Learned estimates of DFT results for possibly hypothetical materials

[ML-r2SCAN] BeZnO2 (space group I-42d): mean κ_lat at 300 K with no phonon–isotope scattering (r2SCAN phonon BTE) = 29.8 W/m-K
[ML-r²SCAN+rVV10] Gd2Sb6Te3O18 (space group R-3m): total (electronic + ionic) dielectric constant = 17.4
[ML-r2SCAN] KHf3N4 (space group Cmmm): predicted VBM–CBM gap = 0.00 eV
[ML-r²SCAN+U and HSE06] triclinic AuV2O6 (space group P-1): total (electronic + ionic) dielectric constant = 13.3
[ML-r2SCAN] monoclinic Ca5La2Y3Al2Ni3Se15 (space group C2/m): intrinsic resistivity at 300 K = 125 μΩ·cm
[ML-r²SCAN on a learned potential's paths] rhombohedral MgSnS3 (space group R-3), Mg vacancy (V_Mg) diffusion, ion charge: 2, path: the easiest: migration barrier = 1.13 eV
[ML-r²SCAN+rVV10] trigonal Rh3SI4Br3 (space group P3m1): predicted VBM–CBM gap = 0.94 eV
[ML-r2SCAN] Ac2ZrO5 (space group Cmcm), (110) surface: γ_surf = 0.72 J/m²